Estimates for ideal, clean interfaces

## PbO (100)/BaWO4 (101)
surrogate r2SCAN+rVV10 results
W_sep: 0.44 J m-2

## In (101)/MgBe2N2 (10-11)
surrogate r2SCAN+rVV10 results
remark: this method failed a lab check: work of separation
W_sep: 0.42 J m-2